Approximate values from a learned model for materials that may not exist (not simulated directly)

Within ML-r2SCAN and r2SCAN+rVV10, ZnMoO4 (C2/c) is found to have a reflectivity below the band gap of 0.128.